Estimated by a model fitted to DFT

When the H_i-K_i pair in 3C-SiC is calculated with surrogate HSE06 (remark: shallow levels aren't counted), the depth of the +2/0 level below the CBM is 0.96 eV.